Surrogate-model predictions

According to surrogate HSE06, Ni on Hf's site next to Ta on Hf's site in monoclinic HfO2 (P21/c) has an E_bind for neutral pair from neutral constituents (energy released on pairing) of 3.36 eV.